According to ML-r2SCAN+rVV10 with HSE06 band edges, a P-3m1 Mg3Sb2(0001)/Fm-3m MgO(100) stack has a valence offset (film less substrate) of 3.9 eV.
According to ML-r2SCAN+rVV10 with HSE06 band edges, an I4/mcm Ba3SiO5(112)/Fd-3m Si(110) stack has a valence offset (film less substrate) of -0.6 eV.